Rough figures, taken from calculations and perturbed at random.

We report the approximate r²SCAN change in the band offsets of Si relative to Si0.75Ge0.25 for C in place of Ge or Si at the interface of Si on Si0.75Ge0.25(001) (1.66×10¹⁴ per cm²) (remark: the alloy is an ordered stand-in) as about 0.01 eV.
What does approximate HSE06+SOC give for the CBO (In0.375Al0.625P relative to Ge) of Ge/In0.375Al0.625P on Ge(110) (remark: this method failed a lab check: barrier for electrons)? 0.06 eV.
The metastable (3+/2+) charge transition level below the CBM for a vacancy–oxygen defect pair (Va_N–O_N) in AlN (aluminum nitride), according to approximate HSE06, is 4.67 eV.
If approximate r2SCAN with HSE06 band edges is used for the PdSi/GaP(001) metal-semiconductor junction (remark: this method failed a lab check: a barrier's change between two contacts on one III–V crystal; this method failed a lab check: a barrier's change between two nitrides or other such compounds on Si or Ge), the resulting p-type SBH is 1.28 eV.
As for an interstitial fluorine atom at the interface of In0.25Ga0.75N grown on (0001)-oriented GaN (2.85×10¹⁴ atoms/cm²), the impurity energy difference (In0.25Ga0.75N bulk minus GaN bulk) with approximate r²SCAN comes out at -0.78 eV.
Note on a bilayer with BiOCl on top of MoTe2: CBO (BiOCl relative to MoTe2) with approximate r2SCAN+rVV10 with HSE06 band edges is -0.26 eV.
The predicted binding energy (isolated defects minus complex) for neutral defects for a vacancy–lithium defect pair (Va_O–Li_Zn) in InGaZnO4 (IGZO) (P2/m, alloy in an ordered configuration), using approximate HSE06, is about 2.5 eV.
Q: What is the approximate r²SCAN migration energy barrier along the [0 0 1] direction for Pd migration by the interstitial mechanism in Si3N4 (P63/m, β-phase, charge 0)? A: 0.4 eV.
Density functional theory with approximate HSE06 puts the (0/2−) charge transition level above the VBM for a vacancy–titanium defect pair (Va_Ga–Ti_Ga) in β-gallium oxide at 1.3 eV.
The table lists the approximate PBE0 (2+/+) charge transition level above the VBM for a vacancy–lanthanum defect pair (Va_O–La_Zr) in HfZrO4 (HZO) (Pc, alloy in an ordered configuration) as about 0.8 eV.
The approximate r²SCAN data give the upper-bound estimate of the (0 0 1) in-plane migration energy barrier for Zr migration by the vacancy mechanism in Ga2O3 (C2/m, β-phase, on Ga's site, paired with a vacancy of Ga, charge -2) (remark: r2SCAN's barrier changed by -0.36 eV from the smaller supercell to the larger, so it may not be converged in the cell's size) as about 3.06 eV.
